{"compound": "MnV3Te6", "space_group": "R3", "method": "ML-HSE", "estimated E_gap [eV]": 0.00}
{"compound": "Ca2K3P4", "space_group": "Ibam", "method": "ML-r²SCAN", "plasma frequency ω_p [eV]": 1.09}
{"compound": "Mg2Cd4SiGe2Te12", "space_group": "Pnma", "method": "ML-r²SCAN", "m_e* [m0]": 0.55}
{"compound": "La4AsTeSe2", "space_group": "P2/m", "method": "ML-r2SCAN+rVV10", "E_form [eV per atom]": -2.09}
{"compound": "Nb4C3", "space_group": "C2/m", "method": "ML-r²SCAN", "plasma frequency ω_p [eV]": 3.69}
{"compound": "Ba2CaRh(112)", "space_group": "Immm", "method": "ML-r²SCAN", "vacuum work function [eV]": 2.40}
{"compound": "In0.5Al0.0625Ga0.4375As/Al0.6875In0.3125As on In0.8125Al0.1875P(001)", "method": "ML-HSE06 + SOC", "remark": "this method failed a lab check", "valence band lineup (In0.5Al0.0625Ga0.4375As measured from In0.3125Al0.6875As) [eV]": 0.35}
{"compound": "Ta2Se/single-layer GeS", "method": "ML-r2SCAN+rVV10 with HSE06 band edges", "remark": "this method failed a lab check", "n-type Schottky barrier height [eV]": 0.81}
{"compound": "Sr3(BS3)As", "space_group": "P63/mmc", "method": "ML-r2SCAN+rVV10", "κ_L (avg., isotopically pure, 300 K, r2SCAN-BTE) [W/m·K]": 1.94}
{"compound": "amorphous SiO2/HfO2 with an oxide layer of 75% Rb and 25% Ge", "method": "ML-r²SCAN", "remark": "a learned potential made the glass; this method failed a lab check; the HfO2 is largely crystalline", "V_t shift [V]": -1.631}
{"compound": "amorphous Si59Cu41 oxynitride with 30% N", "method": "an ML model of a learned potential", "density (d) [g/cm^3]": 3.10}
{"compound": "AlTaO4", "space_group": "I4_1md", "system": "Vac_Ta defect, in the growth that favours it most", "method": "ML-r2SCAN with HSE06 band edges", "remark": "further charges may be stable", "defect formation energy at mid-gap [eV]": 5.92}
{"compound": "Sr4AlNbO8", "space_group": "P2_1/c", "system": "Ni_Nb defect, in the growth that favours it most", "method": "ML-r2SCAN with HSE06 band edges", "remark": "further charges may be stable", "defect formation energy at mid-gap [eV]": -0.56}
{"compound": "Ce2O3", "space_group": "Ia-3", "system": "B on O's site", "method": "ML-r2SCAN with HSE06 band edges", "remark": "further charges may be stable", "(-/0) defect level above the top of the valence band [eV]": 1.55}
{"compound": "GaSb2S", "space_group": "C2/m", "method": "ML-rev-vdW-DF2", "estimated E_gap [eV]": 0.00}
{"compound": "LiSnBr3", "space_group": "Cmc2_1", "method": "ML-HSE06+D3", "estimated E_gap [eV]": 3.55}
{"compound": "trigonal ZrTe2(0001)/orthorhombic MgGeN2(100)", "method": "ML-r2SCAN+rVV10 with HSE06 band edges", "remark": "this method failed a lab check", "n-type Schottky barrier height [eV]": 2.42}
{"compound": "CaHg2O3", "space_group": "Cmcm", "method": "ML-r2SCAN+U and HSE06", "ε_inf": 4.20}
{"compound": "Mg4Ni2Sb4OsRh", "space_group": "Cmmm", "method": "ML-r²SCAN", "incompressibility [GPa]": 100}
{"compound": "Zn2SiBi4P", "space_group": "C2/m", "method": "ML-r2SCAN+rVV10", "estimated E_gap [eV]": 0.00}
{"compound": "Ge3SbTe6", "space_group": "Pmmm", "method": "ML-r2SCAN+rVV10", "shear modulus [GPa]": 14.8}
{"compound": "Cs2Ir2Sb2Cl", "space_group": "I4/mmm", "method": "ML-r2SCAN+rVV10", "incompressibility [GPa]": 36.2}
{"compound": "Tl2Sc4N3(100)", "space_group": "P4bm", "method": "ML-r²SCAN", "H adsorption energy (r2SCAN) [eV]": -0.84}
{"compound": "C5H5AsO4S", "space_group": "P2_12_12_1", "method": "ML-r2SCAN+rVV10", "E_form [eV per atom]": -0.49}
{"compound": "InAs/GaSb0.5625As0.4375 on Zn0.625Cd0.375Se(001)", "method": "ML-HSE06 + SOC", "remark": "this method failed a lab check", "valence band lineup (InAs measured from GaAs0.4375Sb0.5625) [eV]": -0.32}
{"compound": "Ca0.5Ba0.5HfO3/BaGe0.75Ti0.25O3 on Ba0.5Sr0.5Zr0.75Sn0.25O3(001)", "method": "an ML model of a dielectric-dependent hybrid + SOC", "remark": "this method failed a lab check", "valence band lineup (Ba0.5Ca0.5HfO3 measured from BaTi0.25Ge0.75O3) [eV]": -0.73}
{"compound": "SnNi2Mn(110)", "space_group": "Fm-3m", "method": "an ML model of the study of adsorption in HSE06 (starting from r2SCAN's structures)", "E_ad of H using HSE06 [eV]": -0.70}
{"compound": "cubic BN(110)/tetragonal SnO2(110) heterointerface, lattice match 2", "method": "ML-r2SCAN+rVV10 with HSE06 band edges", "valence band lineup (BN measured from SnO2) [eV]": 1.35}
{"compound": "Zr12Cr3As16", "space_group": "R-3m", "method": "ML-PBEsol + SOC", "resistivity ρ at 300 K [μΩ·cm]": 89}
{"compound": "non-crystalline Sr70N15H15 (density 1.861 g/cm³)", "method": "ML-r2SCAN+rVV10", "remark": "a learned potential made the glass", "per-atom formation energy [eV per atom]": -0.40}
{"compound": "non-crystalline (ZnO)0.83(SiO2)0.17", "method": "ML-r2SCAN+rVV10", "remark": "a learned potential made the glass", "per-atom formation energy [eV per atom]": -1.88}
{"compound": "non-crystalline (P2O5)0.449(In2O3)0.421(ZnO)0.131", "method": "ML-r2SCAN+rVV10", "remark": "a learned potential made the glass", "per-atom formation energy [eV per atom]": -2.20}